Properties predicted by machine learning for real and hypothetical materials (not calculations)

We ran ML-r2SCAN meta-GGA on LaCo2Rh3 (space group P4/mmm) and found that its interband ε2 (5 eV) is 7.67. When tetragonal V2S (space group #129) is calculated with ML-r2SCAN+rVV10, the interband ε2 (5 eV) is 8.42. We ran ML-r2SCAN meta-GGA on monoclinic Sc6AsP2S3 (space group #12) and found that its interband ε2 (5 eV) is 8.05. When monoclinic BaAgGa (space group #12) is calculated with ML-r2SCAN meta-GGA, the interband ε2 (5 eV) is 4.37.